Estimates from a network trained on simulations for possibly hypothetical materials (not simulated directly)

When Te-As-Si-S glass (36 at.% As, 8 at.% Si and 8 at.% S, balance Te) is calculated with ML-r²SCAN+D3 (remark: a learned potential made the glass), the formation energy per atom (ΔEf) is 0.05 eV/atom.
We ran ML-DFT-r2SCAN on crystalline Ta₃WN₄ on an a-Al₂O₃ substrate (remark: a learned potential made the glass; this method failed a lab check) and found that its effective work function is 5.01 eV.
We ran ML-DFT-HSE06 on LaY₇O₁₂ (I2₁2₁2₁) and found that its ε∞ is 3.58.
When Zn3Ta on amorphous HfO2 is calculated with ML-DFT-r2SCAN (remark: a learned potential made the glass; this method failed a lab check), the effective work function is 3.79 eV.
We ran ML-DFT-r2SCAN on an amorphous SiO₂/HfO₂ stack with an oxide layer whose cations are 75% titanium and 25% lanthanum (remark: a learned potential made the glass; this method failed a lab check; the HfO2 is largely crystalline) and found that its gate threshold voltage shift is -0.219 V.
We ran ML-DFT-r2SCAN on K and As on each other's sites in KAsO₂ (Cc) (charge: 0) and found that its formation energy of a close antisite pair is 2.06 eV.
When β-Ga2O3/β-Al0.75In0.5Ga0.75O3 on β-Al0.75Ga1.25O3(001) is calculated with an ML model of a dielectric-dependent hybrid+SOC (remark: this method failed a lab check), the conduction band step from β-Ga₂O₃ to β-Al₀.₇₅In₀.₅Ga₀.₇₅O₃ is -0.02 eV.
When a (001) slab of In₂GaP₃ (Cc) is calculated with ML-r²SCAN+rVV10, the IP is 5.25 eV.
We ran ML-r²SCAN with HSE06 band edges on an O vacancy defect in Ga₄B₆O₁₅ (R3) (remark: further charges may be stable) and found that its (+/0) level relative to the valence band maximum is 3.14 eV.
We ran ML-r²SCAN+rVV10 on a (100) slab of Ni₃Ge₂Si₃P₆ (I4̄3m) and found that its surface formation energy is 1.25 J m-2.
We ran ML-HSE06+SOC on the interface of In₀.₅Ga₀.₅As₀.₁₂₅P₀.₈₇₅ with GaAs₁₋ₓPₓ (x = 0.875), strained to GaAs (110) (remark: this method failed a lab check) and found that its conduction band step from In₀.₅Ga₀.₅As₀.₁₂₅P₀.₈₇₅ to GaAs₀.₁₂₅P₀.₈₇₅ is 0.03 eV.
We ran ML-r²SCAN+rVV10 with HSE06 band edges on Ti₃Al(101̄0) [P6₃/mmc]/AlGaN₂(010) [Pmc2₁] [wurtzite (10-10)] (remark: this method failed a lab check) and found that its Schottky barrier height for electrons is 1.70 eV.
When KFe₂O₉HP₂ (P2₁/m) is calculated with ML-DFT-HSE06, the ε∞ is 3.13.
We ran ML-r²SCAN with HSE06's shift on Te-Ga-Si-Ge glass (34 at.% Ga, 8 at.% Si and 3 at.% Ge, balance Te) (remark: a learned potential made the glass; this method failed a lab check) and found that its estimated Tauc gap is 1.02 eV.
We ran ML-DFT-r2SCAN on a (111) slab of Mg₃Er (Pm3̄m) and found that its surface formation energy is 1.00 J m-2.
We ran ML-DFT-HSE06 on O on the I site in ReI₃ (P2₁/m) (remark: further charges may be stable) and found that its (0/−) level relative to the valence band maximum is 0.97 eV.
We ran ML-r²SCAN+rVV10 on BiLa₄Se₃N₁₁ (P222₁) and found that its heat of formation is -0.73 eV/atom.
We ran ML-HSEsol on Zn8Sn8Sb15F (C2) and found that its heat of formation is -0.13 eV/atom.
When a Pt₃Sn(111) coating on Y₂Si₂O₇(111) is calculated with ML-r²SCAN+rVV10 with HSE06 band edges, the Schottky barrier height for electrons is 3.15 eV.
We ran ML-DFT-r2SCAN on a (001) slab of HAsO₂ (P2₁2₁2₁) and found that its IP is 6.55 eV.
We ran ML-r²SCAN+rVV10 with HSE06 band edges on Nd on the Y site in Bi₄Au₃Y₃ (I4̄3d) (defect formation energy minimized over growth conditions) (remark: further charges may be stable) and found that its defect formation energy at mid-gap is 0.05 eV.
We ran ML-DFT-r2SCAN on Se and Bi on each other's sites in Bi₂Se₃ (P2₁/m) (charge: 0) and found that its formation energy of a close antisite pair is 2.63 eV.
We ran ML-DFT-r2SCAN on a neutral N vacancy in Hf4InN2 (Cmcm) (N-rich) and found that its formation enthalpy is 4.04 eV.
We ran ML-DFT-r2SCAN on Zr₅Mg₂N₈ (F222) and found that its conduction-band effective mass is 0.38 m₀.